Estimates, from a fitted model

# ML-estimated band-gap energy [electron volts]; ML-estimated thermal conductivity [W m⁻¹ K⁻¹]; ML-estimated Debye temperature θ_D [kelvins]
HgMnNa$_{2}$Se$_{4}$: 1.52, 0.72, 154
In0.65Ga0.35N: 1.50, 31.3, 450
Li$_{0.95}$K$_{0.05}$Br: 7.33, 1.34, 249
Sn0.78Co0.22S2: 1.55, 2.02, 272
Sc$_{2}$Ba$_{2}$Li$_{4}$Si$_{2}$Se$_{11}$: 2.22, 0.82, 243
Sc2HgSe4: 1.01, 1.34, 197
Sr$_{4}$SiCu$_{6}$Br$_{4}$O$_{10}$: 1.85, 2.49, 290
Ga$_{2}$Mg$_{0.48}$Zn$_{0.52}$O$_{4}$: 4.73, 7.8, 567
Ca$_{0.9}$Sr$_{2.1}$N$_{0.92}$O$_{0.06}$Sb (Pm-3m): 1.18, 1.78, 312
Tb$_{1.09}$Nb$_{0.91}$CuSe$_{3.5}$: 0.72, 1.07, 235
CsEuH$_{3}$: 2.18, 2.51, 193
Ca0.45Sr2.55BiP3O12: 4.07, 1.42, 391
NaSnSbSe4 (Pnnm): 1.44, 0.61, 168
CeP$_{0.0002}$N$_{0.004}$O$_{2}$ (Fm-3m): 3.26, 11.2, 457
InB$_{2}$N$_{3}$: 3.40, 12.9, 708
MnHg$_{0.03}$Zn$_{0.97}$Te$_{2}$: 2.05, 2.97, 194
Ba$_{1.98}$Sr$_{0.02}$SiTe$_{2}$Se$_{2}$: 2.10, 0.70, 165
Co0.3Mn0.7Cr2O4: 2.71, 6.8, 560
Mo$_{2}$CsTaSe$_{4}$: 1.21, 1.40, 158
BPb$_{6}$O$_{7}$F: 2.90, 0.84, 188
InKCl$_{4}$: 4.79, 1.08, 157
Ni$_{3}$V$_{2}$S$_{8}$: 0.56, 2.67, 306
Pd$_{0.8}$Ni$_{0.2}$Se: 0.16, 1.65, 221
Ga$_{2}$Ti$_{2}$Te$_{5}$Se$_{2}$: 0.27, 0.99, 187